None of the values below was calculated or measured; each is a machine-learned estimate of what the named method would yield. Some random noise has been added.

If you need the energy of segregation (dopant at the optimal interface site minus dopant in the semiconductor) for C at an interstitial site at the junction of Pd5B2 and Si(111) (remark: an idealized interface), ML-estimated r2SCAN gives -1.5 eV.
The ML-estimated HSE06 data give the defect binding energy (pair and separate parts all uncharged, positive means bound) for the nearest-neighbour configuration of the As-on-Si substitution and N at an interstitial site in SiGe, ordered as zinc blende (the real alloy is random) as 1.1 eV.
The ML-estimated r2SCAN+rVV10 functional places the work of separation (relaxed separated slabs minus the joined interface, per unit area, with the impurity on its preferred side) for the interface between Cu(111) and rutile-type MgF2(110) containing P at a coverage of 1/3 ML (remark: this method failed a lab check: a work of adhesion's change between two substrates) at 0.72 J/m2.
The ML-estimated HSE06 result for the pairing energy (isolated neutral defects minus neutral pair, positive if bound) of a complex of the Sn-on-Si substitution and an interstitial Sc atom at nearest-neighbour separation in SiGe, ordered as zinc blende (the real alloy is random) is 0.4 eV.
In ML-estimated r2SCAN, the segregation energy (minimum dopant energy over interface sites minus its energy within the semiconductor) associated with an interstitial vanadium atom sitting between the Zr2Si film and the SiGe(110) surface (remark: an idealized interface) is -2.30 eV.
The ML-estimated r2SCAN prediction for the relaxed separation work (lower of the values for leaving the impurity on the film or on the substrate) of Sb(0001) bonded to Co2Si-type Ni2Si(100) with a sheet density of 3.9e14 H atoms per cm² in between (remark: not checked against measurements) is 1.04 J/m².
Property: best-site segregation energy; system: an interface between AuAl2 and Si(001) containing a substitutional Ga atom (remark: an idealized interface); ML-estimated r2SCAN value: -0.90 eV.
